Crystal	Space group	Theory	Distance to the next conduction band of its spin [eV]
Rb₁₆Pu₇BiS₁₆Cl₃₂	P1, no. 1	ML-r2SCAN+rVV10	0.02
Tl₂OsCl₃F₃	P-1, no. 2	ML-r2SCAN+rVV10	0.01
CaIrF₆	C2/m, no. 12	ML-r2SCAN+U	2.62
PtCrSnO6	P42nm	ML-r2SCAN meta-GGA	0.00
Fe₂GaIrO₆	P2₁, no. 4	ML-r2SCAN+U	0.02
KNaWMo₂O₁₀	P2₁2₁2₁, no. 19	ML-r2SCAN+U	0.00
Rb₃Ba₂NpS₆	C2/m, no. 12	ML-r2SCAN+rVV10	0.04
CuFeICl₃	P1, no. 1	ML-r2SCAN+U+rVV10	0.03
Cs2AgCeCl6	Fm-3m	ML-r2SCAN+U	0.01
Ba₃MgV₂Cu₂F₂₀	P-1, no. 2	ML-r2SCAN+U	0.02
K3MnBr5	I4/mcm	ML-r2SCAN+U+rVV10	0.02
Ba3CsNp2O9	P-3m1	ML-r2SCAN meta-GGA	0.02
Na₃AlRu₂Si₂O₁₂	I4₁/acd, no. 142	ML-r2SCAN meta-GGA	0.00
Na₂MgPuSe₄	P2/m, no. 10	ML-r2SCAN+rVV10	0.02
ordered Mg₁.₅Zn₀.₅V₂O₇	P1, no. 1	ML-r2SCAN meta-GGA	0.02
K₂USnSe₄	P2/m, no. 10	ML-r2SCAN+rVV10	0.14